Estimates, from a fitted model

ML-estimated bulk modulus B [GPa]
Hf1.8Zr0.2SnC 162
Tl2RbSmF6 29.3
PrBiS3 61
SiGeS 43.1
Al0.1Pd0.9O2 183
HPt 215
YbZn2Sn2 57
Ni2Sn 156
Ca0.081Al1.9Mg0.069Fe2.925Ge0.09Si2.91O12 178
KCoSeO4F 40.9
Tl0.5In0.5 34.4
Ba3Mg2 14.3
NdAuCl 56
Ca6HfO8 112
Co0.37Ni0.63 188
Sc2Re2Sn2C (C2/m) 153
NaF2 31.0
BaTi(PtO3)3 119
AlGe2HO6 72
LaCd3CoWSe9 46.9
K6Sr3Mo2O10 53
SnPd13 183
YAgO2 116
Sr3Bi2Te2Se4 41.3